Crystal  Symmetry  Case  Functional  Remark  Result
amorphous Ga5In4Te91  -  -  ML-r2SCAN with HSE06's shift  a learned potential made the glass; this method failed a lab check  predicted Tauc gap 0.54 eV
amorphous Si46Sb16Se30Te8  -  -  ML-r2SCAN with HSE06's shift  a learned potential made the glass; this method failed a lab check  predicted Tauc gap 1.10 eV
amorphous Ge28Te63Se9  -  -  ML-r2SCAN+rVV10  a learned potential made the glass  Young's modulus 20.1 GPa
glassy Si₀.₄₈C₀.₂₆H₀.₂₆ (ρ = 1.954 g/cm³)  -  -  ML-r2SCAN+rVV10  a learned potential made the glass  Young's modulus 84 GPa
Cr₃Ti on top of HfO₂  -  -  ML-r2SCAN  a learned potential made the glass  unrelaxed work of separation 3.42 J/m²
RbCsNaAlH2F4  P42/mmc  -  ML-r2SCAN+rVV10  -  shear modulus 28.0 GPa
orthorhombic WOI₄  No. 56  O-on-I antisite defect  ML-r2SCAN+rVV10 with HSE06 band edges  further charges may be stable  transition level above valence band (+1/0) 0.29 eV
amorphous Si71Ta24Y5 oxynitride with 6% N  -  -  ML-r2SCAN  a learned potential made the glass  formation energy -2.81 eV/atom
Ge₀.₅₆₂₅Si₀.₄₃₇₅/Sn₀.₀₆₂₅Ge₀.₉₃₇₅ heterostructure on a (001) Si₀.₄₃₇₅Ge₀.₅₆₂₅ substrate  -  -  ML-HSE06 + spin-orbit coupling  this method failed a lab check  hole barrier from the first layer into the second -0.60 eV
SrF₂(110) [Fm3̄m]/CaMg₂Sb₂(0001) [P3̄m1] heterostructure  -  -  ML-r2SCAN+rVV10 with HSE06 band edges  -  valence offset (film less substrate) -6.78 eV
orthorhombic Li₂Ti₆O₁₃  No. 35  -  ML-r2SCAN  -  static dielectric constant 25.8
I-42d CuAlSe2(110) on Pmn21 Ag3PS4(100)  -  -  ML-r2SCAN+rVV10  this method failed a lab check  work of separation 0.55 J/m²
rhombohedral Ba₂BN₂Cl  No. 166  at 300 K  ML-r2SCAN  -  isotopically pure lattice thermal conductivity 2.53 W/(m K)
glassy Sn₀.₇₉Mg₀.₁₃Nb₀.₀₈O₁.₀₄N₀.₅₈  -  -  ML-r2SCAN with HSE06's shift  a learned potential made the glass; this method failed a lab check  predicted Tauc gap 2.21 eV
tetragonal BaCaZr₂O₆(100)  No. 107  -  an ML model of the study of adsorption in HSE06 (starting from r2SCAN's structures)  -  adsorption energy of F by HSE06 0.26 eV
glassy Se₇₅Sb₁₉Ge₆  -  -  ML-r2SCAN+rVV10  a learned potential made the glass  density 4.74 g/cm³